Machine-learning estimates for materials that may not exist (not calculations)

formula; space group; method; reflectance at a wavelength of 650 nm [%]
YSnHgGe (yttrium tin mercury germanide); R-3m, rhombohedral; ML-r²SCAN; 59